# Learned estimates of DFT results

[ML-r2SCAN with HSE06 band edges] Yb/CdZnTe2(110) interface (remark: this method failed a lab check): Schottky barrier to the conduction band = 0.05 eV
[ML-DFT (r2SCAN)] InGa2Ge3 (Ama2, orthorhombic): predicted E_gap = 0.00 eV
[ML-r2SCAN with HSE06 band edges] Nb2AlC/AlGaN2(000-1) interface (remark: this method failed a lab check): Schottky barrier to the conduction band = 1.90 eV
[ML-HSE06 on a learned potential's paths] GaHSe (P42/mmc, tetragonal), interstitial Ga diffusion, ion charge: 2, path: the easiest: diffusion barrier = 0.53 eV
[ML-DFT (r2SCAN)] Ba4Y2Zn2InCo4Si5 (Pmc21, orthorhombic): bulk modulus K = 49.9 GPa
[ML-DFT (r2SCAN)] KYBiNO6 (P-1, triclinic): electronic part of the relative permittivity at the r²SCAN level = 3.44
[ML-DFT (r2SCAN)] SbZr/amorphous HfSiO4 (remark: a learned potential made the glass): work per unit area to separate the interface without relaxation = 0.75 J/m2
[ML-DFT (r2SCAN)] Ru4RhAl5 (P42/mnm, tetragonal), (201) slab: ΔE_ads(NH3) at the r²SCAN level = -1.04 eV
[ML-r2SCAN+rVV10] monolayer SnS2/Re(0001): energy per unit area to separate the interface into unrelaxed slabs = 6.51 J/m2
[ML-r2SCAN+rVV10] Sn(OH)Br (C2/m, monoclinic): ΔE_f = -1.07 eV per atom
[ML-DFT (r2SCAN)] MgMnSc4S8 (Cm, monoclinic), interchange of one Mn atom and one Sc atom, charge: 0: formation energy of a close antisite pair = 0.08 eV
[ML-r2SCAN+rVV10 with HSE06 band edges] Fd-3m ScNi2(110) on R3m InGaZnO4(11-20) (remark: this method failed a lab check): Schottky barrier to the conduction band = -0.07 eV
[ML-DFT (r2SCAN)] Sc2Pt4SnGe (Amm2, orthorhombic): plasma frequency = 3.61 eV
[ML-r2SCAN+rVV10 with HSE06 band edges] Fm-3m YN(100) on Pm-3m SrMnO3(100): band offset VBM(YN) − VBM(SrMnO3) = 1.00 eV
[ML-r2SCAN with HSE06 band edges] CoZn13/ZnO(10-10) interface (remark: this method failed a lab check): Schottky barrier to the conduction band = 0.01 eV
[ML-r2SCAN+rVV10 with HSE06 band edges] bcc W(100)/MoSi2-type OsAl2(001) contact (remark: this method failed a lab check): Schottky barrier to the conduction band = 0.50 eV
[ML-DFT (r2SCAN)] AgNiFeSnO5 (Pca21, orthorhombic) (remark: without LO-TO splitting): highest phonon wavenumber at q = 0 (without LO–TO splitting) = 663 cm^-1
[ML-r2SCAN+rVV10] amorphous Si-Sc-Ag (29 at.% Sc and 23 at.% Ag, balance Si) (remark: a learned potential made the glass): formation energy = -0.23 eV per atom
[ML-r2SCAN with HSE06 band edges] Sr3MoN4 (Pmn21, orthorhombic), Mo on the N site (Mo_N), in the growth that favours it most (remark: further charges may be stable): formation energy with the Fermi level at midgap = 6.45 eV
[ML-r2SCAN+rVV10, quasi-harmonic to first order] SnGe2Se3 (P3m1): direction-averaged linear expansion coefficient α_L(300 K) computed with the r2SCAN functional = 14.5 ppm/K
[ML-DFT (r2SCAN)] Sr6LaAl(BO3)6 (R-3, rhombohedral), interchange of one La atom and one Sr atom, charge: 0: formation energy of a close antisite pair = 0.20 eV
[ML-r2SCAN+rVV10] bilayer TiNiTe4 (remark: this method failed a lab check): work of separation W_sep = 0.382 J/m2
[ML-r2SCAN+rVV10] SiTe4O4F20 (I-4, tetragonal): effective mass (holes) = 31.6 mₑ
[ML-r2SCANh] SrZn7Ga16O32 (P-43m, cubic): ΔE_f = -2.05 eV per atom